# Approximate values from a learned model for materials that may not exist (not simulated directly)

Compound	Symmetry	System	Theory	Remark	Result
amorphous Al52B28Si20 oxide	-	-	ML-r2SCAN meta-GGA	a learned potential made the glass	static k value 5.82
Zn3Sb2Se6	I-43m	-	ML-r2SCAN meta-GGA	-	modulus of rigidity (G) 16.3 GPa
CaF2(110) with an Ir(001) overlayer	-	-	ML-r²SCAN+rVV10	this method failed a lab check	work of separation W_sep 0.66 J m-2
Cu2F	P-3m1	(0001) slab	ML-r²SCAN+rVV10	-	γ_surf 0.23 J m-2
Zr2CN4	P-3m1	-	ML-r2SCAN meta-GGA	-	estimated band gap 2.53 eV
BaPt4B	Pnma	(015) surface	ML-r2SCAN meta-GGA	-	γ_surf 1.13 J m-2
C dissolved in Ni at 500 K	-	-	ML-r2SCAN meta-GGA	-	grain-boundary segregation free energy ΔG_seg -0.82 eV
Au14MoCo7Cr12	P-42m	-	ML-r2SCAN meta-GGA	-	estimated band gap 0.00 eV
Nb2GeSiSn2	P-4m2	-	ML-r2SCAN meta-GGA	-	formation energy per atom -0.25 eV/atom
RuZn3 on SiGe(110)	-	-	ML-r²SCAN with HSE06 band edges	this method failed a lab check	φBn 0.69 eV
NiNaHP2O7	P-1	(001) slab	ML-r²SCAN+U	-	γ_surf 0.46 J m-2
zinc-blende ZnTe(100)/rhombohedral Ba3As2O8(0001)	-	-	ML-r²SCAN+rVV10	this method failed a lab check	work of separation W_sep 0.50 J m-2